Estimates, from a fitted model

For each compound: ML-estimated bandgap [electronvolts]; ML-estimated energy of formation [eV/atom]; ML-estimated melting temperature [K]; ML-estimated hardness [GPa]
LiBaPSe₄: 2.61 -1.2 1100 1.8
Sr0.5Ca0.5GeO3: 4.93 -2.7 1700 6.8
AgBi(TaSe₃)₂: 0.51 -0.62 1300 2.0
CoGa7O12: 3.68 -2.1 1800 11
LaCr₃(BSe₃)₄: 1.16 -0.67 1200 3.9
Si₀.₉₇Ge₀.₀₃: 1.08 -0.06 1500 10
Nb2W2O9: 1.10 -2.5 1700 12
K₂CoGe₃Se₈: 1.84 -0.64 890 1.7